# Properties predicted by machine learning for known or invented materials

| Formula | Space group | Functional | E [GPa] |
|---|---|---|---|
| BaRaMo₂O₈ | I4̄, No. 82 | ML-r²SCAN | 60 |
| CaSmSi₂ | Pmmn, No. 59 | ML-r²SCAN | 121 |
| Lu₂Ge₈Pt₃₉ | Pm3̄n, No. 223 | ML-r²SCAN | 168 |
| HoMn3Ir2 | P63/mmc | ML-r²SCAN | 165 |
| Ca₃DyN₈ | P4/mmm, No. 123 | ML-r²SCAN | 107 |
| PtSiIr | Pnma, No. 62 | ML-r²SCAN | 222 |
| Ir2Fe2Al | C2/m | ML-r²SCAN | 248 |
| Pt₂Pd₅Si | Pbam, No. 55 | ML-r²SCAN | 131 |
| CaFeIn | P2/m, No. 10 | ML-r²SCAN | 76 |
| Li2Nb2NiO3 | P63/mmc | ML-r²SCAN+U | 233 |
| TiIr₃Si₂ | C2/m, No. 12 | ML-r²SCAN | 262 |
| BiZrNbO₆ | Pna2₁, No. 33 | ML-r²SCAN | 170 |